# ML estimates for possibly hypothetical materials

[ML-r2SCAN+rVV10] cubic VRh3(100) covered by tetragonal Sn(100) (remark: this method failed a lab check): work of separation = 3.61 J m-2